Compound, Theory, Remark, Effective metal work function [eV]
ScZn electrode on a-ZrO2, ML-DFT-r2SCAN, a learned potential made the glass; this method failed a lab check, 3.64
Nb3Ca electrode on a-HfO2, ML-DFT-r2SCAN, a learned potential made the glass; this method failed a lab check, 3.26
Ni3W on amorphous HfSiO4 with 2 O/nm² between them, ML-DFT-r2SCAN, a learned potential made the glass; this method failed a lab check, 4.81
crystalline HfMo on amorphous ZrO2, ML-DFT-r2SCAN, a learned potential made the glass; this method failed a lab check, 3.60
crystalline HfTaN2 electrode on a-SiO2, ML-DFT-r2SCAN, a learned potential made the glass; this method failed a lab check, 4.52
largely disordered AgRe electrode on a-ZrO2, ML-DFT-r2SCAN, a learned potential made the glass; this method failed a lab check, 4.01
"largely disordered Zn3Ir electrode on a-HfO2, interfacial oxygen 7 nm⁻²", ML-DFT-r2SCAN, a learned potential made the glass; this method failed a lab check, 4.81
Ru3Lu on amorphous Al2O3, ML-DFT-r2SCAN, a learned potential made the glass; this method failed a lab check, 3.87
"AgRe electrode on a-HfO2, interfacial oxygen 4.5 nm⁻²", ML-DFT-r2SCAN, a learned potential made the glass; this method failed a lab check, 4.89
GaY electrode on a-HfO2, ML-DFT-r2SCAN, a learned potential made the glass; this method failed a lab check, 3.31
VMg electrode on a-ZrO2, ML-DFT-r2SCAN, a learned potential made the glass; this method failed a lab check, 3.56
"Hf3Sn electrode on a-Al2O3, interfacial oxygen 4.5 nm⁻²", ML-DFT-r2SCAN, a learned potential made the glass; this method failed a lab check, 3.76
"Mo3Ca electrode on a-Al2O3, interfacial oxygen 2 nm⁻²", ML-DFT-r2SCAN, a learned potential made the glass; this method failed a lab check, 3.33
largely disordered Ca3Bi on amorphous ZrO2, ML-DFT-r2SCAN, a learned potential made the glass; this method failed a lab check, 3.44
largely disordered RuZr electrode on a-HfO2, ML-DFT-r2SCAN, a learned potential made the glass; this method failed a lab check, 3.72
crystalline HfTi electrode on a-Al2O3, ML-DFT-r2SCAN, a learned potential made the glass; this method failed a lab check, 3.60
Re3Ta on amorphous Al2O3, ML-DFT-r2SCAN, a learned potential made the glass; this method failed a lab check, 4.09
Nb3Pb on amorphous ZrO2, ML-DFT-r2SCAN, a learned potential made the glass; this method failed a lab check, 4.09
"Y3Ni electrode on a-HfO2, interfacial oxygen 2 nm⁻²", ML-DFT-r2SCAN, a learned potential made the glass; this method failed a lab check, 3.33
crystalline TaWN2 on amorphous ZrO2 with 4.5 O/nm² between them, ML-DFT-r2SCAN, a learned potential made the glass; this method failed a lab check, 4.44
crystalline MoVN2 electrode on a-HfO2, ML-DFT-r2SCAN, a learned potential made the glass; this method failed a lab check, 3.99
RuSi3 electrode on a-HfSiO4, ML-DFT-r2SCAN, a learned potential made the glass; this method failed a lab check, 4.34
Mo3Nb on amorphous ZrO2, ML-DFT-r2SCAN, a learned potential made the glass; this method failed a lab check, 3.98
crystalline Zr3ScN4 electrode on a-SiO2, ML-DFT-r2SCAN, a learned potential made the glass; this method failed a lab check, 3.13
crystalline Nb3HfC4 electrode on a-HfSiO4, ML-DFT-r2SCAN, a learned potential made the glass; this method failed a lab check, 4.40
crystalline Zr3Ag on amorphous ZrO2, ML-DFT-r2SCAN, a learned potential made the glass; this method failed a lab check, 3.62
"largely disordered AlBa electrode on a-HfSiO4, interfacial oxygen 2 nm⁻²", ML-DFT-r2SCAN, a learned potential made the glass; this method failed a lab check, 3.54
CoZn electrode on a-SiO2, ML-DFT-r2SCAN, a learned potential made the glass; this method failed a lab check, 3.88
ReTi on amorphous HfO2 with 7 O/nm² between them, ML-DFT-r2SCAN, a learned potential made the glass; this method failed a lab check, 4.02
crystalline Hf3AlC4 electrode on a-HfO2, ML-DFT-r2SCAN, a learned potential made the glass; this method failed a lab check, 3.64
W3Mg electrode on a-ZrO2, ML-DFT-r2SCAN, a learned potential made the glass; this method failed a lab check, 3.62
"TaTi electrode on a-Al2O3, interfacial oxygen 7 nm⁻²", ML-DFT-r2SCAN, a learned potential made the glass; this method failed a lab check, 3.80